## triclinic SeV₃Te₈ (space group P1̄)
ML-r²SCAN+U results
largest site-resolved magnetic moment: 1.91 Bohr magnetons